Estimates, from a fitted model

For each compound: ML-estimated lattice constant a [Angstrom]; ML-estimated average volume per atom [Å³/atom]
EuPt5 (P6/mmm) = 5.399 18.15
hexagonal MoSe₀.₆₈Te₁.₃₂ (#194) = 3.442 23.4
Al0.46Ga0.54As (F-43m) = 5.606 22.6
hexagonal Cs₂MnMo₃O₁₂ (#173) = 8.52 17.96
rhombohedral Ba₃In₃As₅ (#167) = 11.55 30.2
hexagonal KMg₃Ge₂O₉ (#194) = 6.42 12.73
CdO2Sr (R-3m) = 3.581 14.68
cubic CuTi₁.₈Sn₀.₂S₄ (#227) = 10.78 18.24
cubic Mg₁.₈Zr₀.₂Ge (#225) = 7.63 20.7
hexagonal Yb₀.₄Ca₀.₆Pd₂Al₃ (#191) = 9.04 17.41
tetragonal Na₂CuBr₄ (#130) = 7.79 27.3
tetragonal TaGe₂Pd₂ (#139) = 4.124 15.49
hexagonal Eu₂In₃Ir (#194) = 7.12 24.5
trigonal NaSrLaAs₂ (#164) = 4.889 28.6
cubic Ga₀.₈B₀.₂P (#216) = 5.686 18.46
rhombohedral SiSe₆Br₃ (#167) = 11.83 29.8
tetragonal AgAl₂AsTe₂ (#119) = 4.347 27.2
cubic Ga₂Ba₃Ge₃O₁₂ (#230) = 11.67 14.19
cubic Na₆VCl₈ (#225) = 10.20 23.1
cubic Ce₀.₇₂La₀.₂₈O₁.₉ (#225) = 5.564 14.05
cubic RuGe₀.₃Sb₂Te₀.₇ (#204) = 8.77 23.3
cubic CeIr₄P₁₂ (#204) = 8.53 15.90
cubic Co₀.₃₁Cu₀.₆₉Pt₃ (#221) = 3.761 14.21
Rb2KVCl6 (Fm-3m) = 10.47 28.8
tetragonal Sn₀.₉₇Al₀.₀₃O₂ (#136) = 4.680 11.76
trigonal Rb₂CeI₆ (#164) = 8.35 46.0
trigonal MgAlGaS₄ (#156) = 5.322 20.4
hexagonal VTiGaC (#194) = 2.991 12.60
trigonal Sn₀.₇Pb₀.₃Bi₄Te₇ (#164) = 4.352 33.4
cubic HfFe (#221) = 3.161 15.66
rhombohedral CuAl₀.₈₄Cr₀.₁₆O₂ (#166) = 3.128 10.33
hexagonal Er₅GaSn₃ (#193) = 8.92 25.5